Predictions of a model fitted to DFT for known or invented materials (not first-principles results).

We ran ML-r2SCAN+rVV10 with HSE06 band edges on Bi(0001) on Ta2O5(100) (B-type pentoxide structure) and found that its electron barrier height is 0.5 eV.
When amorphous K47Te32Hf15Si6 oxide is calculated with ML-r2SCAN with HSE06's shift (remark: a learned potential made the glass; this method failed a lab check), the estimated E$_{g}$ (Tauc) is 3.9 eV.
When amorphous MgBSiO$_{x}$ (Mg:B:Si = 47:47:6) is calculated with ML-r2SCAN with HSE06's shift (remark: a learned potential made the glass; this method failed a lab check), the estimated E$_{g}$ (Tauc) is 6.3 eV.
When the (10-10) face of Ni$_{3}$Zn$_{2}$Sn$_{4}$ (space group P6$_{3}$/mmc, hexagonal) is calculated with ML-DFT (r2SCAN), the surface energy σ is 1.0 J m-2.
When Ga12H13TcO4 (space group P-1) is calculated with ML-r2SCAN+rVV10, the hole effective mass is 2.6 m_e.
We ran ML-DFT (r2SCAN) on amorphous Al60Mg40 oxide (remark: a learned potential made the glass) and found that its total dielectric constant (electronic + ionic) is 9.
When R3m GeTe(11-20) on C2/c LuNbO4(010) is calculated with ML-r2SCAN+rVV10 with HSE06 band edges, the valence-band offset (GeTe minus LuNbO$_{4}$) is 4.0 eV.
We ran ML-r2SCAN with HSE06's shift on amorphous ZnMgInSiO$_{x}$ (Zn:Mg:In:Si = 56:25:10:9) (remark: a learned potential made the glass; this method failed a lab check) and found that its estimated E$_{g}$ (Tauc) is 2.8 eV.
When the (001) face of SrPdCd$_{4}$ (space group Pmma, orthorhombic) is calculated with ML-DFT (r2SCAN), the adsorption energy E$_{ads}$ of O at the r2SCAN level is -0.9 eV.
We ran ML-DFT (r2SCAN) on a dilute Sn dopant in Ag (space group P6$_{3}$/mmc, hexagonal) and found that its dissolution energy from the elemental solute is 0.0 eV.
When Gd$_{5}$V$_{5}$Zn$_{2}$Cu$_{3}$O$_{5}$ (space group R-3m, rhombohedral) is calculated with ML-hybrid DFT (HSE06), the estimated VBM–CBM gap is 0.0 eV.
When the (211) face of CaPd$_{2}$B$_{4}$ (space group I4/mmm, tetragonal) is calculated with ML-DFT (r2SCAN), the surface energy σ is 1.3 J m-2.
When the (110) face of Y$_{7}$In$_{3}$C$_{2}$ (space group Cmmm, orthorhombic) is calculated with ML-DFT (r2SCAN), the work function Φ is 3.0 eV.
When Mg on Ga's site in Ga6Se2SO6 (space group Cc) is calculated with ML-DD-RSH-CAM (remark: further charges may be stable), the transition level ε(0/−1) measured from the VBM is 1.4 eV.
We ran ML-r2SCAN+rVV10 on GeTe (space group Pm-3m) and found that its ω$_{p}$ is 6.5 eV.
We ran ML-DFT (r2SCAN) on TiNbMo (space group Fmm2, orthorhombic) and found that its G is 46 GPa.